crystal & functional & unrelaxed work of adhesion [J/m2] \\
\hline
monolayer WSSe (Se side down) on NiSi2(111) & ML-r2SCAN+rVV10 & 0.36 \\